Estimates for ideal, clean interfaces

Within ML-predicted r²SCAN+rVV10, TaIr₃(100) [Pm3̄m] on a RhSi(100) [P2₁3] substrate is found to have a work of separation of 4.2 J/m².
Ta₅Si₃(110) [I4/mcm] on a Nd(0001) [P6₃/mmc] substrate was studied in ML-predicted r²SCAN+rVV10, where its work of separation equals 3.1 J/m².